Values estimated by a neural network for materials that may not exist (not simulated directly).

We ran ML-r2SCAN+U and HSE06 on Cu2TlKF6 (I422, tetragonal) and found that its ε_s is 10.2.

When Al2CdO4 (Cmc21, orthorhombic) is calculated with ML-r2SCAN meta-GGA, the ε_s is 8.3.

When As4Te4 (P21/c, monoclinic) is calculated with ML-r2SCAN meta-GGA, the ε_s is 14.3.

When GaIn2BrO5 (P312, trigonal) is calculated with ML-r2SCAN+U and HSE06, the ε_s is 11.1.

We ran ML-r2SCAN+U and HSE06 on ZrMnCa2O6 (P21/c, monoclinic) and found that its ε_s is 25.4.

We ran ML-r2SCAN meta-GGA on SiAs2Te4 (P42/m) and found that its ε_s is 10.7.

We ran ML-r2SCAN meta-GGA on ordered CaZr0.5Ti0.5GeO5 (P-1, triclinic) and found that its ε_s is 21.7.

We ran ML-r2SCAN and r2SCAN+rVV10 on Cd6Zn3Sr2Sb4Te17 (P63, hexagonal) and found that its ε_s is 18.3.

We ran ML-r2SCAN and r2SCAN+rVV10 on NaAgSiS3 (Cc) and found that its ε_s is 8.2.

When PdYTeO6 (P-31c, trigonal) is calculated with ML-r2SCAN meta-GGA, the ε_s is 13.6.

When Mg3Si4O12 (Cc, monoclinic) is calculated with ML-r2SCAN and HSE06, the ε_s is 4.80.

We ran ML-r2SCAN meta-GGA on CdLiSbS3 (C2/c, monoclinic) and found that its ε_s is 16.5.